Estimates, from a fitted model

For each compound: ML-estimated band gap E_g [electronvolts]; ML-estimated Debye temperature [K]; ML-estimated hardness [GPa]
Cs2MnSnS4: 2.43 170 1.25
Tb2C2O7 [No. 227]: 5.95 460 6.1
CdAg2Si2O6: 3.24 330 4.66
Ba2EuGaSe5: 1.69 190 2.40
Cu1.67Ni0.33O: 2.35 210 2.48
SiPPd: 0.97 400 7.6
BaGaSiGe2H9: 3.28 280 2.06
Rb1.8K0.2ZrGeO5: 5.14 370 5.4
BaVH6NO5: 3.38 330 1.70
Sr2Cu2SiO0.75S4.25: 3.04 310 3.51
BRbS6: 3.03 210 1.44
CsSc(SO3)2: 5.46 300 3.46
Tl2Cu0.8Li1.2GeS4: 1.96 210 1.62
Zr0.5Hf0.5NBr: 2.54 230 4.96
SnH5GeI2.1Cl0.9N2: 2.21 160 1.14
SrBa3O4: 4.20 310 3.77
H2NClO3: 3.93 250 0.309
Zn0.74Hg0.26Te: 1.26 190 1.05
Os0.13Ru0.87SbS [No. 14]: 0.85 410 8.8
Mg0.8Cr2.2O4: 2.95 660 15.6
MgAlBiS4: 1.98 270 2.10
Sr3.996Sm0.004Al14S25: 4.15 330 3.63
BiAsS3: 1.49 200 0.91
Bi2Te2.6O0.4: 0.26 160 0.98
EuCdSiSe4: 2.42 200 2.11
In1.88Yb0.12O3: 3.63 420 8.6
LaNaGeS4: 3.28 240 2.21
Pr2FeGaO6: 2.24 470 9.9
CdAg2SnTe4: 0.70 160 1.21
Lu0.47Pr0.53VO4: 3.42 390 6.3
Ag2InBr5: 2.76 120 0.60
BaAgSe3: 1.18 180 1.23